A fitted model's guesses for known or invented materials (not simulated directly).

Formula & Space group & System & Method & Result \\
\hline
trigonal Cs$_2$In$_2$Te$_5$ & P-3m1 & temperature: 300 & ML-r2SCAN+rVV10 & mean lattice thermal conductivity with one isotope of each element at 300 K by the Boltzmann equation in r2SCAN 0.51 W/(m K) \\
cubic TaMnCoGa & F-43m & - & ML-GW (G₀W₀@r2SCAN) & estimated band gap 0.36 eV \\
tetragonal AuSiNS & P4/nnc & at 300 K & ML-r²SCAN & isotopically pure lattice thermal conductivity 17.1 W/(m K) \\
monoclinic Ba$_2$CaSnTe$_4$ & P2/m & - & ML-r2SCAN+rVV10 & hole mass 0.87 m_e \\
triclinic C$_{22}$H$_{28}$Br$_2$N$_4$O$_2$PdMn$_2$ & P-1 & - & ML-r2SCAN+rVV10 & formation energy -0.17 eV per atom \\
Rb2ZnCl4 & Pnma & - & ML-HSE & electronic permittivity 2.49 \\
cubic CoRuZnSn & F-43m & - & ML-r²SCAN & bulk modulus 167 GPa \\
hexagonal KAu$_2$Cd$_3$ & P6/mmm & neutral K vacancy, K-rich & ML-r²SCAN & formation energy 1.60 eV \\